# Estimates from a network trained on simulations for known or invented materials

Compound; Symmetry; Case; Method; Remark; Result
NbZnGa2; P4/mmm; -; ML-r2SCAN meta-GGA; -; ΔE_f -0.22 eV/atom
CaO2; Cmmm, no. 65; -; ML-HSE06 hybrid DFT; -; estimated bandgap 4.93 eV
C14H13NO6; P-1; -; ML-DFT (PBEsol); -; high-frequency dielectric constant ε_∞ 3.13
Pd(001) in contact with NaTaO3(001); -; -; ML-r2SCAN+rVV10; this method failed a lab check; reversible work per unit area to separate the interface into two free surfaces 1.09 J/m2
CoNiAc2O6; R-3, no. 148; -; ML-HSE06 hybrid DFT; -; estimated bandgap 1.09 eV
ZrBa4Se6; R-3c, no. 167; potassium dopant on a barium site; an ML model of the study of a defect (r2SCAN, against HSE06's band edges, with one trapped carrier's self-interaction removed); further charges may be stable; mid-gap defect formation energy in the most favourable chemical-potential limit -0.27 eV
SiGe(001) contacted by TaPt3; -; -; ML-r2SCAN meta-GGA; -; interface energy E_int 0.37 J/m2
CuSi; P213, no. 198; -; ML-r2SCAN meta-GGA; -; mean linear CTE at 300 K 16.1 ×10⁻⁶ K⁻¹